Surrogate-model predictions

compound  symmetry  system  functional  remark  result
SiC  F-43m, #216  nickel interstitial migration, 3C, q = +1  surrogate r2SCAN meta-GGA  -  migration barrier 1.91 eV
polar orthorhombic HfO2  Pca2_1, #29  Lu_Hf–N_O center  ML-estimated HSE06 hybrid DFT  -  Eb (Fermi level at the host's own trapped hole's level, energy cost of separating the pair) 0.33 eV
alpha-Al2O3  R-3c, #167  B_Al–Br_O center  estimated HSE06 hybrid DFT  -  Eb (neutral pair from neutral constituents, energy cost of separating the pair) 2.42 eV
ZrO2 (zirconium oxide)  P4_2/nmc, #137  vacancy-mediated arsenic diffusion on the oxygen sublattice, tetragonal, q = +3  estimated r2SCAN meta-GGA  -  migration barrier 1.94 eV
GaN (gallium nitride)  -  Ca_Ga–N_Ga center  ML-estimated HSE06 hybrid DFT  -  Eb (Ca_Ga[0] + N_Ga[2+] ⇌ (Ca_Ga–N_Ga)[2+], energy cost of separating the pair) 1.45 eV
monoclinic Ga2O3  -  Ca_Ga–W_Ga center  estimated HSE06 hybrid DFT  shallow levels aren't counted  charge-state transition level (+/0) under the CBM 1.39 eV
GeO2  P42/mnm  N migration by the interstitial mechanism, rutile, charge +3  ML-predicted r2SCAN meta-GGA  -  migration barrier 1.19 eV